# Predictions of a model fitted to DFT for possibly hypothetical materials (not calculations)

[ML-r2SCAN] Mg2Au3P (R-3m): shear modulus = 28.8 GPa
[ML-r2SCAN] amorphous tin gallium germanium silicon oxide (Sn₀.₅₄Ga₀.₂₅Ge₀.₁₈Si₀.₀₃O₁.₈₇₅) (remark: a learned potential made the glass): total dielectric constant (electronic + ionic) = 12.6
[ML-r2SCAN+rVV10 with HSE06 band edges] wurtzite-kesterite Ag₂ZnSiS₄(010) covered by hexagonal Ru(101̄0) (remark: this method failed a lab check): Schottky barrier Φn = 1.34 eV
[ML-r2SCAN] AgV3S6 (Cm), (001) surface: hydrogen adsorption energy calculated with the r²SCAN functional = 0.00 eV